{"compound": "RbSbS2", "space_group": "P21/m", "system": "neutral missing S atom, sulfur chemical potential at its upper limit", "method": "ML-r²SCAN", "defect formation enthalpy ΔHf [eV]": 1.64}
{"compound": "AgZn2GaTe4", "space_group": "I-42m", "system": "neutral missing Ag atom, silver chemical potential at its upper limit", "method": "ML-r²SCAN", "defect formation enthalpy ΔHf [eV]": 0.61}
{"compound": "AgLa3Al4O12", "space_group": "Im-3m", "system": "neutral missing O atom, oxygen chemical potential at its upper limit", "method": "ML-r²SCAN", "defect formation enthalpy ΔHf [eV]": 1.55}
{"compound": "Na3Cr2PuS6", "space_group": "C2/m", "system": "neutral S vacancy, S-rich", "method": "ML-r²SCAN", "defect formation enthalpy ΔHf [eV]": 3.48}
{"compound": "Ta2Mo2O11", "space_group": "Pnma", "system": "neutral O vacancy, O-rich", "method": "ML-r²SCAN", "defect formation enthalpy ΔHf [eV]": 4.03}
{"compound": "Ba2Ti3O8", "space_group": "P63mc", "system": "neutral Ba vacancy, Ba-rich", "method": "ML-r²SCAN", "defect formation enthalpy ΔHf [eV]": 9.12}
{"compound": "TbPd3Pt2", "space_group": "Cmmm", "system": "neutral missing Pd atom, palladium chemical potential at its upper limit", "method": "ML-r²SCAN", "defect formation enthalpy ΔHf [eV]": 1.10}
{"compound": "Sc2Al5CoGeC5", "space_group": "P21/m", "system": "neutral Al vacancy, Al-rich", "method": "ML-r²SCAN", "defect formation enthalpy ΔHf [eV]": 2.78}